Estimated by a model fitted to DFT

monoclinic HfO2 [P21/c], Al on Hf's site next to interstitial Hf by ML-predicted HSE06 (remark: shallow levels aren't counted) -> charge-state transition level (-/2-) referenced to the VBM 5.63 eV
4H-SiC, diffusion of the Zn_Si-V_Si complex, charge state 0 by surrogate r2SCAN -> migration barrier 4.69 eV